Estimated by a model fitted to DFT

ML-r²SCAN+rVV10 predicts that NbPd3(112) [I4/mmm] on top of Cr2AlC(0001) [P63/mmc] has a work of separation of 5 J/m².

ML-r²SCAN+rVV10 predicts that AlP(100) [F-43m] on top of ZnAl2Se4(001) [I-4] has a work of separation of 2.03 J/m².

ML-r²SCAN+rVV10 gives VN(100) [Fm-3m] on top of CaHCl(001) [P4/nmm] (remark: this method failed a lab check: work of separation) a work of separation of 0.32 J/m².

ML-r²SCAN+rVV10 predicts that P6/mmm NdGa2(0001) on R-3 BaSnF6(11-20) (remark: this method failed a lab check: work of separation) has a work of separation of 2.68 J/m².

ML-r²SCAN+rVV10 predicts that ScGe(001) [Cmcm] on top of Cu2HgGeS4(001) [I-42m] (remark: this method failed a lab check: work of separation) has a work of separation of 1.41 J/m².

ML-r²SCAN+rVV10 gives P-62m Pd2Ge(11-21) on P3121 GeO2(10-10) (remark: this method failed a lab check: work of separation) a work of separation of 2.14 J/m².

ML-r²SCAN+rVV10 gives Mg(0001)/ZrO2(101) (tetragonal zirconia type) (remark: this method failed a lab check: a work of adhesion's change between two substrates) a work of separation of 0.75 J/m².

ML-r²SCAN+rVV10 predicts that P6/mmm YB2(10-11) on R-3m Bi(01-12) has a work of separation of 1.72 J/m².

ML-r²SCAN+rVV10 gives ZnTe(110) [F-43m] on top of LaAlO3(11-20) [R-3c] a work of separation of 0.7 J/m².

ML-r²SCAN+rVV10 predicts that Pm-3m CoAl(110) on P4/mmm MnIr(112) has a work of separation of 3.97 J/m².

ML-r²SCAN+rVV10 predicts that ZrRh3(100) [Pm-3m] on top of Ta2Ni(211) [I4/mcm] has a work of separation of 6.2 J/m².

ML-r²SCAN+rVV10 predicts that Fm-3m ScAs(100) on F-43m GaAs(110) (remark: this method failed a lab check: work of separation) has a work of separation of 0.85 J/m².

ML-r²SCAN+rVV10 predicts that FePt(001) [P4/mmm] on top of CaGe2O5(100) [P-1] (remark: this method failed a lab check: work of separation) has a work of separation of 2.08 J/m².

ML-r²SCAN+rVV10 gives NbRu(101) [P4/mmm] on top of Hf2S(0001) [P63/mmc] a work of separation of 4.22 J/m².

ML-r²SCAN+rVV10 predicts that Zr5Te4(100) [I4/m] on top of Bi3Se4(0001) [R-3m] has a work of separation of 0.92 J/m².

ML-r²SCAN+rVV10 predicts that Yb(111) [Fm-3m] on top of Ti5Si3(0001) [P63/mcm] has a work of separation of 2.2 J/m².

ML-r²SCAN+rVV10 predicts that V3Ge(111) [Pm-3n] on top of PbI2(0001) [P63mc] (remark: this method failed a lab check: work of separation) has a work of separation of 0.99 J/m².

ML-r²SCAN+rVV10 gives BaPd(111) [Cmcm] on top of Ru(10-10) [P63/mmc] a work of separation of 2.63 J/m².

ML-r²SCAN+rVV10 predicts that LaMg(110) [Pm-3m] on top of ZnF2(100) [P42/mnm] (remark: this method failed a lab check: work of separation) has a work of separation of 2.62 J/m².

ML-r²SCAN+rVV10 gives Ti(0001)/SiO2(001) (α-cristobalite type) (remark: this method failed a lab check: a work of adhesion's change between two substrates) a work of separation of 3.41 J/m².

ML-r²SCAN+rVV10 predicts that P63/mmc Tb(0001) on P21/m MoTe2(001) has a work of separation of 2.04 J/m².

ML-r²SCAN+rVV10 gives BaTiSi3O9(0001) [P-6c2] on top of CaF2(111) [Fm-3m] a work of separation of 1.09 J/m².

ML-r²SCAN+rVV10 predicts that Y2BiO2(001) [I4/mmm] on top of V(110) [Im-3m] has a work of separation of 2.88 J/m².

ML-r²SCAN+rVV10 gives YbPd(110) [Pm-3m] on top of GaF3(10-14) [R-3c] (remark: this method failed a lab check: work of separation) a work of separation of 2.25 J/m².

ML-r²SCAN+rVV10 gives P-6m2 WC(10-10) on P63/mcm Hf5Ge3(10-10) a work of separation of 4.9 J/m².

ML-r²SCAN+rVV10 gives ZnTe(110) [F-43m] on top of MgS(100) [Fm-3m] a work of separation of 0.23 J/m².

ML-r²SCAN+rVV10 predicts that NbB2(0001) [P6/mmm] on top of Pd3Sn(111) [Pm-3m] has a work of separation of 4.17 J/m².

ML-r²SCAN+rVV10 predicts that Mo3Si(110) [Pm-3n] on top of MgBr2(0001) [P-3m1] (remark: this method failed a lab check: work of separation) has a work of separation of 0.58 J/m².

ML-r²SCAN+rVV10 gives Pm-3m ScAl3(111) on Pm-3m BaMoO3(110) a work of separation of 1.79 J/m².

ML-r²SCAN+rVV10 gives HfH2(112) [I4/mmm] on top of Co(10-11) [P63/mmc] a work of separation of 3.34 J/m².

ML-r²SCAN+rVV10 gives P63/mmc WB2(10-12) on P-6m2 TaN(10-11) a work of separation of 4.79 J/m².

ML-r²SCAN+rVV10 gives I-42d ZnSnSb2(110) on P-3m1 TiS2(0001) a work of separation of 0.35 J/m².